Crystal; Space group; System; Theory; Result
(221)-oriented Ni3Tl3CaNaO12 surface; Cmmm; -; ML-RPBE; energy of oxygen adsorption with the revised Perdew–Burke–Ernzerhof (RPBE) functional 2.3 eV
InGa3O6; Cmc21; for T = 300 K; ML-r2SCAN; isotopically pure lattice thermal conductivity 4 W/(m K)